{"compound": "Y3AlTiS7", "space_group": "Cc", "system": "at a temperature of 300 K", "method": "ML-r2SCAN meta-GGA", "κ_lat without phonon-isotope scattering [W/(m·K)]": 1.67}
{"compound": "(021) ZnGeAsP surface", "space_group": "Cc", "method": "ML-r2SCAN meta-GGA", "ionization energy [eV]": 5.23}
{"compound": "(001) Y2Mo3O12 surface", "space_group": "P-42_1m", "method": "ML-r²SCAN+rVV10", "ionization energy [eV]": 8.63}
{"compound": "amorphous Sb84Sc16 oxide", "method": "ML-r2SCAN meta-GGA", "remark": "a learned potential made the glass", "estimated E_g including tail states [eV]": 2.56}
{"compound": "SnO", "space_group": "Pmn2_1", "system": "Sb_Sn center", "method": "an ML model of the study of a defect (r²SCAN+rVV10, against HSE06's band edges)", "remark": "further charges may be stable", "defect formation energy for a midgap Fermi level, minimized over the allowed atomic chemical potentials [eV]": 0.88}
{"compound": "a-Al0.49Y0.3Si0.21O1.6", "method": "ML-r²SCAN+rVV10", "remark": "a learned potential made the glass", "ΔE_f [eV per atom]": -3.38}
{"compound": "La5Mn19As12", "space_group": "P-62m", "system": "(21-31) surface", "method": "ML-RPBE", "RPBE-calculated hydrogen adsorption energy ΔE_H* [eV]": -0.75}
{"compound": "ZrSi2(010) [Cmcm]/Cu2O(110) [Pn-3m]", "method": "ML-r²SCAN+rVV10 with HSE06 band edges", "remark": "this method failed a lab check", "electron injection barrier [eV]": 0.68}
{"compound": "Nb6C5–α-Ga2O3(0001) interface", "method": "ML-r²SCAN with HSE06 band edges", "remark": "this method failed a lab check", "electron injection barrier [eV]": 0.42}
{"compound": "amorphous HfO2 with a crystalline Hf3NbC4 overlayer", "method": "ML-r2SCAN meta-GGA", "remark": "a learned potential made the glass", "rigid work of separation [J/m2]": 1.91}
{"compound": "a-SiTiOx (Si:Ti = 81:19)", "method": "ML-r²SCAN with HSE06's shift", "remark": "a learned potential made the glass; this method failed a lab check", "estimated band gap energy by the Tauc method [eV]": 5.03}
{"compound": "IrSr7", "space_group": "Fm-3m", "method": "ML-DFT (PBEsol)", "electron-phonon resistivity at 300 K [uOhm cm]": 23.1}